Rough figures, taken from calculations and perturbed at random.

Applied to Sb replacing Ge or Si at the interface between Si0.5Ge0.5 and the Si(001) substrate (2D concentration of 1.69×10¹⁴ atoms per cm²) (remark: the alloy is an ordered stand-in), approximate HSE gives the interfacial segregation energy relative to bulk Si0.5Ge0.5 as about 0.00 eV.
The approximate r2SCAN+rVV10 with HSE06 band edges value of the barrier height for holes going from LaSF to AlAs for P4/nmm LaSF(001) on F-43m AlAs(100) is -2.22 eV.
For Mg on the In site paired with F in an interstitial position (Mg_In–F_i) in bixbyite In2O3 (Ia-3, #206) (remark: Mg_In–F_i can rearrange into a lower defect; F_i can rearrange into a lower defect), the binding energy Eb (> 0 is attractive) for EF = Ev + Eg/2 at the approximate HSE level of theory is about 0.02 eV.
Based on approximate HSE, the binding energy Eb (> 0 is attractive) for neutral defects for Y on the Al site paired with a native N interstitial (Y_Al–N_i) in wurtzite AlN is estimated at about 0.39 eV.
For reference, the approximate r²SCAN Arrhenius activation energy for diffusion for vacancy-mediated Mn diffusion on the Ir sublattice in Ir (Fm-3m, #225, fcc) is 4.37 eV.
